Machine-learning estimates, not calculations

surrogate r2SCAN+rVV10 gives body-centered cubic Mo(100) grown on rutile-type RuO₂(110) an ideal work of separation of 5.03 J m⁻².
surrogate r2SCAN+rVV10 predicts that tetragonal Hf₃Si₂(111) grown on tetragonal NbRu(111) has an ideal work of separation of 4.46 J m⁻².
surrogate r2SCAN+rVV10 predicts that rock-salt NbN(100) grown on orthorhombic ZnCl₂(100) (remark: this method failed a lab check: work of separation) has an ideal work of separation of 0.95 J m⁻².
surrogate r2SCAN+rVV10 predicts that rhombohedral Ca₂Pt₃O₈(0001) grown on hexagonal NaO(0001) has an ideal work of separation of 1.34 J m⁻².
surrogate r2SCAN+rVV10 predicts that Pm-3m PrCd(111) on R-3 In6WO12(0001) (remark: this method failed a lab check: work of separation) has an ideal work of separation of 2.29 J m⁻².
surrogate r2SCAN+rVV10 gives P63/mmc Mg(0001) on 4H SiC(0001)A (remark: this method failed a lab check: work of separation) an ideal work of separation of 2.9 J m⁻².
surrogate r2SCAN+rVV10 gives tetragonal Zr₅Te₄(110) grown on fluorite-type PtIn₂(110) an ideal work of separation of 1.21 J m⁻².
surrogate r2SCAN+rVV10 gives trigonal Ti₃O(0001) grown on hexagonal Li₃P(101̄0) (remark: this method failed a lab check: work of separation) an ideal work of separation of 1.66 J m⁻².
surrogate r2SCAN+rVV10 predicts that hexagonal Nb₄AlC₃(0001) grown on cubic VH₂(111) has an ideal work of separation of 3.74 J m⁻².
surrogate r2SCAN+rVV10 predicts that Fm-3m ScSe(100) on Cmcm HfTe5(010) has an ideal work of separation of 0.62 J m⁻².
surrogate r2SCAN+rVV10 gives cubic HfRu(110) grown on hexagonal MoTe₂(0001) (remark: this method failed a lab check: work of separation) an ideal work of separation of 1.39 J m⁻².
surrogate r2SCAN+rVV10 gives hexagonal FeSn(0001) grown on trigonal SrGeTeO₆(112̄0) (remark: this method failed a lab check: work of separation) an ideal work of separation of 2.49 J m⁻².
surrogate r2SCAN+rVV10 predicts that P21/c Pd7Se2(10-1) on I4/mmm Ba2HfS4(001) (remark: this method failed a lab check: work of separation) has an ideal work of separation of 1.1 J m⁻².
surrogate r2SCAN+rVV10 gives tetragonal FePt(101) grown on rhombohedral Pt₂Te₃(0001) an ideal work of separation of 1.38 J m⁻².
surrogate r2SCAN+rVV10 gives hexagonal NiAs(101̄1) grown on monoclinic TaSe₃(101̄) an ideal work of separation of 0.7 J m⁻².
surrogate r2SCAN+rVV10 gives hexagonal YCuO₂(112̄2) grown on rhombohedral LiRhO₂(101̄4) an ideal work of separation of 1.62 J m⁻².
surrogate r2SCAN+rVV10 gives Pm-3m BaNbO3(100) on Fm-3m InTe(100) an ideal work of separation of 1.27 J m⁻².
surrogate r2SCAN+rVV10 gives MAX-phase Ti₂GaN(0001) grown on rhombohedral Bi₂GeTe₄(0001) (remark: this method failed a lab check: work of separation) an ideal work of separation of 2.14 J m⁻².
surrogate r2SCAN+rVV10 gives cubic SrZrO₃(110) grown on hexagonal InN(112̄0) an ideal work of separation of 1.51 J m⁻².
surrogate r2SCAN+rVV10 predicts that I4/mcm Mo5Si3(101) on Pm-3m PrHg(111) has an ideal work of separation of 2.89 J m⁻².
surrogate r2SCAN+rVV10 predicts that hexagonal TiB₂(101̄2) grown on tetragonal ThOS(001) (remark: this method failed a lab check: work of separation) has an ideal work of separation of 1.65 J m⁻².
surrogate r2SCAN+rVV10 gives P6/mmm ScB2(0001) on P63/mmc Nb2AlC(0001) an ideal work of separation of 8.75 J m⁻².
surrogate r2SCAN+rVV10 predicts that the MgO(110) (rock salt type)–V(110) interface (remark: this method failed a lab check: a work of adhesion's change between two substrates) has an ideal work of separation of 2.86 J m⁻².
surrogate r2SCAN+rVV10 predicts that SnSe(100) (Pnma) grown on orthorhombic PtF₄(010) has an ideal work of separation of 0.98 J m⁻².